Estimated by a model fitted to DFT

estimated r2SCAN+rVV10 predicts that F-43m LuNiSb(110) on Fm-3m SrS(100) has a work of separation per unit area of 0.86 J/m2.
estimated r2SCAN+rVV10 predicts that the orthorhombic LaFeO₃(110)/tetragonal SrCu₂O₂(100) interface has a work of separation per unit area of 1.42 J/m2.
estimated r2SCAN+rVV10 gives the hexagonal ScB₂(10-11)/cubic CaSe(100) interface (remark: this method failed a lab check: work of separation) a work of separation per unit area of 0.82 J/m2.
estimated r2SCAN+rVV10 predicts that the tetragonal Zr₅Te₄(110)/cubic SrTiO₃(100) interface (remark: this method failed a lab check: work of separation) has a work of separation per unit area of 1.38 J/m2.
estimated r2SCAN+rVV10 predicts that Pnma MoGe2(100) on I41/a BaMoO4(101) (remark: this method failed a lab check: work of separation) has a work of separation per unit area of 0.44 J/m2.
estimated r2SCAN+rVV10 gives the cubic NdHg(100)/trigonal IrGe₄(10-10) interface a work of separation per unit area of 2.85 J/m2.
estimated r2SCAN+rVV10 gives the cubic ThTe(110)/tetragonal Ti₅Se₄(100) interface a work of separation per unit area of 0.9 J/m2.
estimated r2SCAN+rVV10 gives Cd(0001) on B-ended W2B(001) (CuAl2 structure) (remark: this method has passed no lab check, and failed one on pairs that react) an interface separation energy of 1.73 J/m2.
estimated r2SCAN+rVV10 predicts that Ca(111) on N-ended TaN(0001) (tungsten carbide structure) (remark: this method has passed no lab check, and failed one on pairs that react) has an interface separation energy of 4.53 J/m2.
estimated r2SCAN+rVV10 gives the cubic HfMo₂(100)/cubic TmMg(100) interface a work of separation per unit area of 4.05 J/m2.
estimated r2SCAN+rVV10 predicts that P63/mmc Ti3SiC2(0001) on I4/mmm La2BiO2(103) has a work of separation per unit area of 2.53 J/m2.
estimated r2SCAN+rVV10 gives the orthorhombic RuB₂(100)/orthorhombic Ag₃Sn(021) interface a work of separation per unit area of 2.41 J/m2.